Neural-network predictions for real and hypothetical materials (not simulated directly)

[ML-r2SCAN+rVV10] amorphous germanium-arsenic-selenium (22 at.% Ge, 11 at.% As and 67 at.% Se) (remark: a learned potential made the glass): Young's modulus of elasticity = 14.0 GPa
[ML-r2SCAN+rVV10] amorphous B71N29 at 2.735 g/cm³ (remark: a learned potential made the glass): Young's modulus of elasticity = 426 GPa